Cu2Pd3Ni (space group P-3m1) | ML-DFT-r2SCAN | enthalpy of formation -0.05 eV atom⁻¹